Estimates, from a fitted model

Columns: ML-estimated band gap [eV]; ML-estimated bulk modulus [GPa]; ML-estimated thermal expansion coefficient α [ppm/°C]; ML-estimated volume per atom [Å³]
Al8C8Ge3Mn: 1.64 153 7.4 12.34
Sc2FeCoO6: 1.70 188 8.9 10.37
TmPdO3: 1.29 178 9.3 11.70
CdCu2SiS5: 2.45 77 9.6 19.39
LiVCu2.97Ag0.03Te4: 1.01 30.8 14.1 24.6
Ce0.04La0.96H2.9: 1.76 66 14.8 11.39
Ru0.85As0.15S1.92: 1.19 146 8.4 16.02
Re3S4Cl: 1.85 26.1 17.4 21.0
Cu2GeSe0.72S2.28: 1.52 76 9.9 19.26
LiBiSe2: 0.21 40.4 21.8 24.1
Li2HgZrS4: 2.46 44.2 11.8 21.2
Sb3BSeO9 (P6_3, no. 173): 3.29 53 12.1 13.89
Cs4ZnPdBr4Cl6: 1.70 13.3 35.2 33.5
Ho2Hf0.97Ge0.03S5: 1.52 92 12.3 19.85
Na3ZnAgS3: 2.77 33.3 24.0 21.8
Sr6Li3P3SSe14: 2.43 35.4 18.3 25.5
I-42d Zn(YSe2)2: 1.89 60 9.9 26.1
TiSeO: 0.51 51 14.2 17.16
BeCdSe2: 2.92 70 7.6 21.8
Rb2CoSnBrF5: 3.19 27.9 23.2 20.1
HNa5Se5SnZn: 2.18 24.0 26.0 24.2
Zn3Ga2Te5.82Se0.18: 1.69 39.6 9.1 29.0
Ba2As1.5Bi0.5Se5: 1.25 32.6 16.8 29.8
InAg1.05Li0.7Sb5.75Se11: 0.96 35.8 18.2 26.5